Machine-learning estimates for known or invented materials (not first-principles results)

Ba₂SbAsN₃ [C2/m] by ML-r²SCAN+rVV10 -> compression modulus 32.5 GPa
La5VSb4S3 [Immm] by ML-r²SCAN+rVV10 -> compression modulus 66 GPa
AuIr₇CoBe₇Th₈ [P6₃/mmc] by ML-r²SCAN -> compression modulus 132 GPa
Ga₇Rb [R3̄m] by ML-r²SCAN -> compression modulus 43.4 GPa